Formula  Symmetry  Method  Result
Ga₂AsSb (110) covered by Zr₂Rh  -  ML-r2SCAN  interface energy E_int -0.25 J/m^2
Ba2Co3Pd2F14  Pbcn  ML-r²SCAN+rVV10  shear modulus of elasticity 27.0 GPa